Estimates, from a fitted model

Reminder to self: ML-estimated fundamental gap of Tm4Ge3S11.7O0.3 = 2.38 electronvolts.

Reminder to self: ML-estimated refractive index of Rb2MgFeF7 (Imma) = 1.44.

Reminder to self: ML-estimated highest phonon frequency of Te0.5S0.5 (space group P1, no. 1) = 9.11 THz.

Reminder to self: ML-estimated Young's modulus of antiperovskite AlCLa3 = 91 GPa.

Reminder to self: ML-estimated thermal conductivity κ of Gd3Al5S12 = 3.03 W/m·K.

Reminder to self: ML-estimated lattice thermal conductivity of Cr4Cu5Te8Pt3S6 = 2.98 W/(m K).

Reminder to self: ML-estimated heat of formation of Fe1.962P0.0226As0.0002O3 = -1.7 eV/atom.

Reminder to self: ML-estimated volume modulus of O2Tm = 180 GPa.